Estimates for ideal, clean interfaces

* Pm-3m ScAl3(111) on R-3m CdCl2(0001): ML-predicted r²SCAN+rVV10 (remark: this method failed a lab check: work of separation) ideal work of separation 0.27 J/m^2
* MgGeP₂(110) with a CoPt(001) overlayer: ML-predicted r²SCAN+rVV10 (remark: this method failed a lab check: work of separation) ideal work of separation 3.29 J/m^2
* Ibam Ti6Ge5(010) on I4/mmm K2MgH4(001): ML-predicted r²SCAN+rVV10 (remark: this method failed a lab check: work of separation) ideal work of separation 0.78 J/m^2
* Al(100) with a Sb(0001) overlayer: ML-predicted r²SCAN+rVV10 ideal work of separation 0.71 J/m^2
* ZrSi(001) with a Mo(110) overlayer: ML-predicted r²SCAN+rVV10 ideal work of separation 4.01 J/m^2
* Rh(001) on OsB2(210) (ruthenium diboride structure): ML-predicted r²SCAN+rVV10 (remark: this method has passed no lab check, and failed one on pairs that react) ideal work of separation 4.31 J/m^2
* Ag₂O(110) with a LiCoO₂(0001) overlayer: ML-predicted r²SCAN+rVV10 ideal work of separation 1.68 J/m^2
* As₂Se₃(010) with a CuAu(101) overlayer: ML-predicted r²SCAN+rVV10 (remark: this method failed a lab check: work of separation) ideal work of separation 0.74 J/m^2
* rhombohedral CuAlO₂(011̄2) with a ZnSe(110) overlayer: ML-predicted r²SCAN+rVV10 ideal work of separation 0.4 J/m^2
* P63/mmc NiSb(10-11) on I-42d MgGeAs2(001): ML-predicted r²SCAN+rVV10 (remark: this method failed a lab check: work of separation) ideal work of separation 1.94 J/m^2
* BaTe₃(001) with a Ti₃InN(100) overlayer: ML-predicted r²SCAN+rVV10 (remark: this method failed a lab check: work of separation) ideal work of separation 2.41 J/m^2
* SrNbO₃(100) with a ScRh₃(100) overlayer: ML-predicted r²SCAN+rVV10 ideal work of separation 3.31 J/m^2